Estimates for ideal, clean interfaces

Compound, Functional, Remark, Result
Im-3m chromium(110)/C2/m barium bismuthate (111) interface, estimated r²SCAN+rVV10, this method failed a lab check: work of separation, work of separation (WoS) 3.8 J m⁻²
Pm-3n Mo3Ge(100)/P213 PtAl(111) interface, estimated r²SCAN+rVV10, -, work of separation (WoS) 4 J m⁻²
Pnma LaLuO3(001) on Fm-3m BaF2(110), estimated r²SCAN+rVV10, -, work of separation (WoS) 1 J m⁻²
P21/m zirconium tritelluride (10-1)/Pnma yttrium fluoride (010) interface, estimated r²SCAN+rVV10, this method failed a lab check: work of separation, work of separation (WoS) 0.3 J m⁻²
Fm-3m platinum(111)/Fm-3m nickel(110) interface, estimated r²SCAN+rVV10, -, work of separation (WoS) 4.6 J m⁻²
Cmcm CaAg(001)/Fm-3m triiron silicide (110) interface, estimated r²SCAN+rVV10, -, work of separation (WoS) 2.1 J m⁻²
Fm-3m Pt(111) on Pnma CaZrO3(100), estimated r²SCAN+rVV10, this method failed a lab check: work of separation, work of separation (WoS) 1.7 J m⁻²
I4/mmm indium(101)/P6322 nickel nitride (11-21) interface, estimated r²SCAN+rVV10, -, work of separation (WoS) 2.6 J m⁻²
Fm-3m gold(100)/F-43m zinc sulfide (100) interface, estimated r²SCAN+rVV10, this method failed a lab check: work of separation, work of separation (WoS) 1 J m⁻²
P63/mmc magnesium(10-10)/Fm-3m copper(110) interface, estimated r²SCAN+rVV10, -, work of separation (WoS) 2.3 J m⁻²
lanthanum indate (010) (orthorhombic perovskite type) with a zirconium(0001) overlayer, estimated r²SCAN+rVV10, this method failed a lab check: a work of adhesion's change between two substrates, interfacial cleavage energy 4.1 J m⁻²
I4/mmm indium(001)/Cmcm YGe3(010) interface, estimated r²SCAN+rVV10, -, work of separation (WoS) 1.6 J m⁻²
P63/mmc AuSn(10-11)/P63/mmc scandium monotelluride (10-10) interface, estimated r²SCAN+rVV10, -, work of separation (WoS) 0.8 J m⁻²
Fd-3m LaRh2(110)/Pm-3m PdCu3(110) interface, estimated r²SCAN+rVV10, -, work of separation (WoS) 3.8 J m⁻²
P42/mnm IrO2(110) on Pmmn CrSBr(001), estimated r²SCAN+rVV10, this method failed a lab check: work of separation, work of separation (WoS) 0.3 J m⁻²
Pnma LaAsTe(101)/Fm-3m lead selenide (100) interface, estimated r²SCAN+rVV10, -, work of separation (WoS) 0.6 J m⁻²